Estimated by a model fitted to DFT

Ni3N(11-21)/PaN(111) interface by ML-estimated r²SCAN+rVV10 -> W_sep 5.74 J/m^2
NiB(111)/LaCuOS(001) interface by ML-estimated r²SCAN+rVV10 (remark: this method failed a lab check: work of separation) -> W_sep 1.71 J/m^2